Estimated by a model fitted to DFT

ZnTe (F-43m), interstitially diffusing As carrying total charge -1, zinc-blende
functional: ML-estimated HSE06
kinetic barrier to long-range diffusion: 0.71 eV

AlAs, mobile interstitial S, q = 0, zinc-blende
functional: ML-predicted r2SCAN
long-range migration barrier: 1.06 eV

Al2O3 (R-3c), interstitial Mn [0], corundum
functional: estimated r2SCAN
activation energy for migration: 2.36 eV

hcp Co, Si_Co + V_Co complex
functional: surrogate r2SCAN
energy barrier for diffusion (excluding formation): 0.8 eV

cubic BN, interstitial Au, q = 0
functional: surrogate r2SCAN
migration barrier: 1.26 eV

Si (Fd-3m), vanadium migration by the vacancy mechanism, diamond-cubic, on Si's site, paired with a vacancy of Si, charge 0
functional: surrogate HSE06
migration barrier: 1.83 eV

rutile SnO2, As atom at an interstitial site, q = +1
functional: surrogate r2SCAN
rate-limiting migration barrier: 0.75 eV

orthorhombic NiSi, Te substituting Si and migrating via a Si vacancy
functional: ML-estimated r2SCAN
energy barrier for diffusion (excluding formation): 1.84 eV

CdTe (F-43m), vanadium hopping between interstitial positions, zinc-blende, triply positive
functional: ML-HSE06
migration barrier: 1.09 eV

In0.5Ga0.5As, with In and Ga in alternate (001) planes (the real alloy is mostly random), Pt on interstitial sites in charge state 0
functional: surrogate r2SCAN
migration barrier: 0.63 eV

HfO2 (Pca21), interstitial Fe diffusion, polar orthorhombic, charge +1
functional: surrogate HSE06
kinetic barrier to long-range diffusion: 2.22 eV

BeO (P63mc), +1 state of Pd on interstitial sites, wurtzite
functional: estimated r2SCAN
energy barrier for diffusion (excluding formation): 0.89 eV

fcc Cu, S_Cu–V_Cu complex
functional: ML-estimated r2SCAN
migration barrier: 0.75 eV

Ga2O3, -1 state of interstitial H, β-phase
functional: ML-r2SCAN
kinetic barrier to long-range diffusion: 1 eV

YOF (R-3m), Be migration by the interstitial mechanism, rhombohedral, charge +2
functional: surrogate r2SCAN
migration barrier: 0.98 eV

ZrO2, W interstitial, q = +4, monoclinic
functional: ML-r2SCAN
rate-limiting migration barrier: 2.62 eV

zinc-blende InP, Nb in interstitial configuration carrying total charge +1
functional: surrogate r2SCAN
migration barrier: 1.23 eV

SiC (P63mc), nickel migration by the interstitial mechanism, 4H, charge +2
functional: ML-r2SCAN
diffusion barrier: 2.39 eV

Y2O3, vacancy-mediated As_O (V_O partner) [-1], bixbyite
functional: ML-predicted r2SCAN
diffusion barrier: 2.96 eV

AlN, B in interstitial configuration with charge +1, wurtzite
functional: ML-estimated HSE06
migration enthalpy: 1.33 eV

anatase TiO2, Cr atom at an interstitial site in the +1 charge state
functional: ML-estimated r2SCAN
migration barrier: 0.77 eV

BAs, Ti_B bound to a nearest-neighbour B vacancy with charge -2, zinc-blende
functional: surrogate r2SCAN
migration barrier: 3.6 eV

ZnS (F-43m), Pd(i) [+2], zinc-blende
functional: ML-HSE06
long-range migration barrier: 0.79 eV

wurtzite ZnO, In on Zn moving with a neighbouring V_Zn, q = -1
functional: estimated r2SCAN
migration barrier: 1.16 eV